{"formula": "amorphous P2O5 on InAs", "xc": "ML-r²SCAN with hybrid band edges", "remark": "a learned potential made the glass; this method failed a lab check", "CBO (P2O5 − InAs) [eV]": 5.11}
{"formula": "ZnInGaSe4", "sg": "I-4, no. 82", "xc": "ML-HSE06", "ε_inf": 6.47}